Task: estimate the ML-r2SCAN on a learned potential's paths result for Sr(i) diffusion in Sr5P4O15 in P-3c1, no. 165 (ion charge: 2, path: the easiest).
Answer: migration barrier 0.95 eV

Task: estimate the ML-r2SCAN with HSE06 band edges result for the point defect Dy(Y) in yttrium aluminum nitride YAl7N8 in Cm, no. 8 (in the growth that favours it most) (remark: further charges may be stable).
Answer: formation energy (EF = Eg/2) 0.23 eV

Task: estimate the ML-DFT-r2SCAN result for C9H7ClN2O2 in P21/c (at 300 K).
Answer: isotopically pure κph 1.54 W/(m K)

Task: estimate the ML-r2SCAN+D3 result for amorphous Si49Se51 (remark: a learned potential made the glass).
Answer: predicted bandgap without tail states 1.89 eV

Task: estimate the ML-r2SCAN+U result for InAu2 intermetallic in P4_122, no. 91.
Answer: B0 105 GPa

Q: What does ML-r2SCAN+rVV10 give for C14H11BO4 in C2/c, no. 15?
A: The CBM effective mass is 5.1 m₀.

Q: What does ML-DD-r2SCANH with spin-orbit coupling give for Na2HfSO6 in R3, no. 146?
A: The predicted electronic band gap is 7.72 eV.

Q: What does ML-DFT-r2SCAN give for Ru3Pt on amorphous HfO2 with 2 O/nm² between them (remark: a learned potential made the glass)?
A: The work of separation with slabs frozen at the interface geometry is 2.04 J m-2.

Task: estimate the ML-DFT-r2SCAN result for HfCoMoAl2 intermetallic in I-4m2, no. 119.
Answer: modulus of rigidity 59 GPa

Q: What does ML-r2SCAN+rVV10 with HSE06 band edges give for tetragonal TaO2(100) on top of tetragonal Ga2AsP(001) [zincblende (100)], coincidence cell 4 (remark: this method failed a lab check)?
A: The Schottky barrier Φn is 1.19 eV.

Task: estimate the ML-r2SCAN+rVV10 result for the (012) surface of scandium lead sulfide Sc4PbS2 in Cmcm, no. 63.
Answer: work function 3.44 eV

Q: What does ML-r2SCAN+U give for Li2Mn(O2)3 in R-3, no. 148?
A: The mh is 6.2 m₀.

Task: estimate the ML-DFT-r2SCAN result for MoRu3 intermetallic in P6_3/mmc, no. 194.
Answer: predicted electronic band gap 0.00 eV

Q: What does ML-r2SCAN+rVV10 give for Fm-3m Rh(100) on Pm-3n V3Sb(110), fit 2 (remark: this method failed a lab check)?
A: The interfacial work of separation is 6.65 J m-2.

Task: estimate the ML-r2SCAN+rVV10 result for Sn10H16ClNO4 in P2_1/m, no. 11.
Answer: mh 1.69 m₀

Q: What does ML-r2SCAN+rVV10 give for amorphous Hf27Ga18Te28S27 (remark: a learned potential made the glass)?
A: The formation energy relative to the pure elements is -0.85 eV atom⁻¹.

Q: What does ML-HSE06 with spin–orbit coupling give for the junction between Al0.625Ga0.375As0.125Sb0.875 and GaSb, pseudomorphic on InAs(110) (remark: this method failed a lab check)?
A: The CBO (GaSb relative to Al0.625Ga0.375As0.125Sb0.875) is -0.34 eV.

Q: What does ML-DFT-r2SCAN give for SnB4O7 in Cc, no. 9?
A: The mh is 2.01 m₀.

Q: What does ML-r2SCAN+rVV10 give for amorphous La70Pb30 oxide (remark: a learned potential made the glass)?
A: The elastic modulus (E) is 55 GPa.

Q: What does ML-r2SCAN+rVV10 give for amorphous Ba39Se42S19 (remark: a learned potential made the glass)?
A: The density is 4.88 g/cm3.

Task: estimate the ML-DFT-r2SCAN result for crystalline MoC on an a-Al2O3 substrate, interfacial oxygen 7 nm⁻² (remark: a learned potential made the glass; this method failed a lab check).
Answer: effective work function of the metal on the dielectric 5.03 eV

Task: estimate the ML-DFT-r2SCAN result for the mercury indium chromium sulfide HgInCrS4 in P2_1/c, no. 14 (at 300 K).
Answer: isotopically pure κph 1.91 W/(m K)

Q: What does ML-DFT-r2SCAN give for PtBi2 on Si(111)?
A: The specific interface energy γi is 0.35 J m-2.

Q: What does ML-DFT-r2SCAN give for the neodymium zirconium titanium oxide Nd4Zr3TiO14 in R-3m, no. 166 (remark: 4f levels left out)?
A: The predicted electronic band gap is 3.65 eV.